Surrogate-model predictions

{"compound": "Y3Ge5(001)/YGe(010) stack", "method": "ML-predicted r2SCAN+rVV10", "work of separation W_sep [J/m^2]": 1.81}
{"compound": "R-3m RbNdO2(0001) on P63mc CdSe(10-10)", "method": "ML-predicted r2SCAN+rVV10", "work of separation W_sep [J/m^2]": 0.32}
{"compound": "tetragonal MoO2(100)/BeS(110) stack", "method": "ML-predicted r2SCAN+rVV10", "remark": "this method failed a lab check: work of separation", "work of separation W_sep [J/m^2]": 1.87}
{"compound": "Ti6Ge5(011)/Pt2Si(100) stack", "method": "ML-predicted r2SCAN+rVV10", "work of separation W_sep [J/m^2]": 3.37}
{"compound": "hexagonal NbN(10-12)/ZrGe(110) stack", "method": "ML-predicted r2SCAN+rVV10", "work of separation W_sep [J/m^2]": 2.72}
{"compound": "AlB2(10-11)/Pb2ZrTiO6(100) [perovskite (110)] stack", "method": "ML-predicted r2SCAN+rVV10", "remark": "this method failed a lab check: work of separation", "work of separation W_sep [J/m^2]": 1.79}
{"compound": "PdSi(111)/Ta5B6(010) stack", "method": "ML-predicted r2SCAN+rVV10", "work of separation W_sep [J/m^2]": 3.7}
{"compound": "YPt3(110)/YbSi2(11-20) stack", "method": "ML-predicted r2SCAN+rVV10", "work of separation W_sep [J/m^2]": 3.79}